# Machine-learning estimates for known or invented materials

With ML-r2SCAN+rVV10, we obtain for Nb (111) (Im3̄m)/TlCl (110) (Pm3̄m), coincidence cell 2 (remark: this method failed a lab check) a work of separation per unit area of 1.4 J/m².
Calculations on K₃AuO (110) (Pm3̄m)/HgCdO₂ (100) (C2/m) with ML-r2SCAN+rVV10 (remark: this method failed a lab check) yield a work of separation per unit area of 0.6 J/m².
With ML-r2SCAN+rVV10, we obtain for Fe₃Al (110) (Fm3̄m)/BN (0001) (P6₃/mmc), coincidence cell 2 (remark: this method failed a lab check) a work of separation per unit area of 0.4 J/m².
With ML-r2SCAN+rVV10, we obtain for CaO (100) (Fm3̄m)/RbLaS₂ (101̄4) (R3̄m) (remark: this method failed a lab check) a work of separation per unit area of 0.6 J/m².
With ML-r2SCAN+rVV10, we obtain for P21/c La2Si2O7(011) on Fm-3m SnS(111) (remark: this method failed a lab check) a work of separation per unit area of 0.9 J/m².
Calculations on InP (110) (F4̄3m)/C (100) (Fd3̄m) with ML-r2SCAN+rVV10 (remark: this method failed a lab check) yield a work of separation per unit area of 2.7 J/m².
Calculations on Ag (111) (Fm3̄m)/TaON (100) (P2₁/c) with ML-r2SCAN+rVV10 (remark: this method failed a lab check) yield a work of separation per unit area of 0.9 J/m².
Calculations on YPt₃ (111) (Pm3̄m)/Ca₂SnO₄ (101) (Pbam) with ML-r2SCAN+rVV10 (remark: this method failed a lab check) yield a work of separation per unit area of 1.6 J/m².